README: all listed values are machine-learned estimates of what the stated method would give and should not be cited as calculations or measurements. Some random noise has been added.

Within the surrogate DFT-r2SCAN approximation, the interface segregation energy (lowest-energy interface site minus semiconductor bulk site) for tantalum disulfide on silicon (100) with one tellurium atom in place of a host Si atom at the interface (remark: an idealized interface) takes the value -1.7 eV.
Within surrogate DFT-r2SCAN, the best-site segregation energy for interstitial nitrogen at the buried interface of Zr3Si2-covered germanium (111) (remark: an idealized interface) comes to -3.75 eV.
Q: What is the surrogate DFT-HSE06 capture energy (drop in energy on adding one neutral interstitial to the neutral cluster) for an interstitial iron atom added to the Al2V complex in diamond cubic Si (Fd-3m, cubic)? A: 2.5 eV.
The surrogate r2SCAN+rVV10 number for the relaxed separation work (lower of the values for leaving the impurity on the film or on the substrate) of sodium (110)/zirconia (111) (baddeleyite structure) with an amount of titanium equivalent to 1.62 ML between film and substrate (remark: this method failed a lab check: a work of adhesion's change between two substrates) is 1.1 J/m^2.
